Estimates for ideal, clean interfaces

formula	method	remark	work of separation [J/m²]
YCo$_5$(10$\bar{1}$0)/tetragonal YSi$_2$(103) stack	ML-r²SCAN+rVV10	-	3.67
AgMg(110)–TiAl-ended Ti$_3$AlN(111) (antiperovskite structure) interface	ML-r²SCAN+rVV10	this method has passed no lab check, and failed one on pairs that react	2.63
ZnO(0001)A/InGaO$_3$(0001) stack	ML-r²SCAN+rVV10	-	1.86
Mn$_5$Ge$_3$(10$\bar{1}$0)/PdCu$_3$(110) stack	ML-r²SCAN+rVV10	-	2.88
NbTe$_4$(100)/YPtSb(110) stack	ML-r²SCAN+rVV10	this method failed a lab check: work of separation	1.04
Pm-3m SrZrO3(100) on I-42d CdGeAs2(100)	ML-r²SCAN+rVV10	-	1.19
I4/mmm WSi2(110) on I4/mmm Mn2Au(001)	ML-r²SCAN+rVV10	-	3.34
Fm-3m CaS(100) on F-43m BP(100)	ML-r²SCAN+rVV10	-	0.9
RuO$_2$(100)/RuAl(100) stack	ML-r²SCAN+rVV10	-	3.73
Ti$_3$Al(0001)/Na$_2$O(111) stack	ML-r²SCAN+rVV10	this method failed a lab check: work of separation	0.55
TaNi$_2$(001)/ZrS(001) stack	ML-r²SCAN+rVV10	-	1.98
Zr$_3$Te(101)/ZrB$_2$(0001) stack	ML-r²SCAN+rVV10	-	4.86
Pnma SrGd2O4(100) on R-3m Sr2NI(0001)	ML-r²SCAN+rVV10	-	0.24
Mo(110)/Pt$_3$Ge(112) stack	ML-r²SCAN+rVV10	-	4.62
Immm K2PtS2(001) on P63/mmc CaIn2P2(0001)	ML-r²SCAN+rVV10	-	0.46
Ni$_3$S$_2$(10$\bar{1}$1)/PtSn(10$\bar{1}$0) stack	ML-r²SCAN+rVV10	-	1.16